Surrogate-model predictions

[surrogate r²SCAN+rVV10] cubic RuAl(100)/rhombohedral ZnTiO3(0001) (remark: this method failed a lab check: work of separation): work of separation = 1.83 J/m²
[surrogate r²SCAN+rVV10] Pm-3m CoAl(100) on P63/mmc Nd(0001): work of separation = 4.06 J/m²
[surrogate r²SCAN+rVV10] cubic MgPd(100)/cubic Cu3NbSe4(100) (remark: this method failed a lab check: work of separation): work of separation = 1.4 J/m²
[surrogate r²SCAN+rVV10] orthorhombic Cu2SnTe3(010)/orthorhombic Au2O3(010) (remark: this method failed a lab check: work of separation): work of separation = 1.34 J/m²
[surrogate r²SCAN+rVV10] cubic GeTe(110)/cubic perovskite SrMnO3(110): work of separation = 0.84 J/m²
[surrogate r²SCAN+rVV10] tetragonal Ta2B(211)/trigonal SnS2(0001) (remark: this method failed a lab check: work of separation): work of separation = 3.16 J/m²
[surrogate r²SCAN+rVV10] tetragonal Ta3B2(100)/hexagonal Be(0001): work of separation = 4.31 J/m²
[surrogate r²SCAN+rVV10] R-3m Sb(0001) on Fd-3m Bi2Ir2O7(100): work of separation = 0.59 J/m²
[surrogate r²SCAN+rVV10] orthorhombic Cr3C2(001)/face-centered cubic Pt(100): work of separation = 5.64 J/m²
[surrogate r²SCAN+rVV10] P4/nmm NdOCl(001) on Fd-3m ZnCr2O4(100): work of separation = 1.59 J/m²
[surrogate r²SCAN+rVV10] cubic TiN(100)/cubic Pd13Te3(100): work of separation = 2.1 J/m²
[surrogate r²SCAN+rVV10] B1 LaBi(100)/trigonal GaPO4(10-12) (remark: this method failed a lab check: work of separation): work of separation = 1.64 J/m²
[surrogate r²SCAN+rVV10] cubic LaRh2(111)/hexagonal Mg(10-10): work of separation = 2.19 J/m²
[surrogate r²SCAN+rVV10] B2 TbZn(110)/trigonal SrZn2P2(0001) (remark: this method failed a lab check: work of separation): work of separation = 1.75 J/m²
[surrogate r²SCAN+rVV10] Im-3m Mo(110) on Pm-3m YPt3(111): work of separation = 4.51 J/m²
[surrogate r²SCAN+rVV10] body-centered cubic V(110)/rhombohedral NdAlO3(10-14) (remark: this method failed a lab check: work of separation): work of separation = 2.69 J/m²
[surrogate r²SCAN+rVV10] tetragonal BaTiO3(110)/trigonal Se(10-10): work of separation = 0.33 J/m²
[surrogate r²SCAN+rVV10] I4/mcm Nb5Ge3(110) on P42/mnm RuO2(100): work of separation = 5.1 J/m²
[surrogate r²SCAN+rVV10] rhombohedral LaCuO2(11-20)/tetragonal BaTiO3(210): work of separation = 1.15 J/m²
[surrogate r²SCAN+rVV10] Fe(110) on TiSi(210) (FeB structure) (remark: this method has passed no lab check, and failed one on pairs that react): work of separation = 4.08 J/m²
[surrogate r²SCAN+rVV10] monoclinic SrBiO3(010)/cubic KMgF3(100): work of separation = 0.77 J/m²
[surrogate r²SCAN+rVV10] hexagonal Mg(10-11)/cubic GaAs(100) (remark: this method failed a lab check: work of separation): work of separation = 1.32 J/m²
[surrogate r²SCAN+rVV10] tetragonal CuInSe2(101)/orthorhombic MgB7(011): work of separation = 1.75 J/m²
[surrogate r²SCAN+rVV10] I41md NbP(103) on R-3c InBO3(10-14) (remark: this method failed a lab check: work of separation): work of separation = 0.98 J/m²
[surrogate r²SCAN+rVV10] cubic CoSi(110)/hexagonal MoP(10-11): work of separation = 3.37 J/m²
[surrogate r²SCAN+rVV10] CsCl-type ErMg(110)/cubic MgAg(110): work of separation = 2.01 J/m²
[surrogate r²SCAN+rVV10] tetragonal CoPt(001)/tetragonal Pr2O2Te(101) (remark: this method failed a lab check: work of separation): work of separation = 1.71 J/m²
[surrogate r²SCAN+rVV10] cubic SrTl(110)/tetragonal TaTe4(100): work of separation = 1.05 J/m²
[surrogate r²SCAN+rVV10] cubic TiRu(100)/rhombohedral Ti8C5(01-12): work of separation = 5.66 J/m²
[surrogate r²SCAN+rVV10] hexagonal NbAu2(10-11)/tetragonal Zr2Si(001): work of separation = 3.72 J/m²
[surrogate r²SCAN+rVV10] face-centered cubic Pb(111)/hexagonal WC(10-10): work of separation = 1.76 J/m²
[surrogate r²SCAN+rVV10] Fd-3m PrMg2(100) on R-3m KLaO2(0001) (remark: this method failed a lab check: work of separation): work of separation = 0.27 J/m²